Learned estimates of DFT results for possibly hypothetical materials:

rhombohedral CsAgF₆ (R3̄); ML-r²SCAN; mean electron mass 13.5 electron masses
rhombohedral KNa₂InCl₆ (R3); ML-r²SCAN+rVV10; mean electron mass 0.96 electron masses
monoclinic TlSeBr (C2/c); ML-r²SCAN+rVV10; mean electron mass 0.47 electron masses
orthorhombic Ba₆La₃IBr₂O₁₂ (Cmcm); ML-r²SCAN; mean electron mass 0.99 electron masses
orthorhombic Na₃OF (Pnma); ML-r²SCAN; mean electron mass 0.43 electron masses
triclinic C₃₂H₂₆Ta₂N₄O₁₀ (P1̄); ML-r²SCAN+rVV10; mean electron mass 7.0 electron masses
triclinic Cs₂Au₂Se₇ (P1̄); ML-r²SCAN+rVV10; mean electron mass 0.72 electron masses
cubic K₆BaCl₈ (Fm3̄m); ML-r²SCAN+rVV10; mean electron mass 0.49 electron masses
hexagonal AcGaH₂Se₂ (P6̄m2); ML-r²SCAN; mean electron mass 0.248 electron masses
monoclinic PbLuF₅ (C2/c); ML-r²SCAN; mean electron mass 0.93 electron masses
Ba2RhH7 (I4/mcm); ML-r²SCAN; mean electron mass 0.72 electron masses
tetragonal lutetium orthoborate (LuBO₃) (I4₁22); ML-r²SCAN; mean electron mass 0.60 electron masses
trigonal Na₉La₃In₆B₆O₂₆ (P3); ML-r²SCAN; mean electron mass 0.67 electron masses
monoclinic Ga₃AsTeS₂ (Cm); ML-r²SCAN+rVV10; mean electron mass 0.177 electron masses
B5H6N2OS (C2); ML-r²SCAN+rVV10; mean electron mass 2.27 electron masses
cubic MgMnO₂ (Fd3̄m); ML-r²SCAN+U; mean electron mass 0.35 electron masses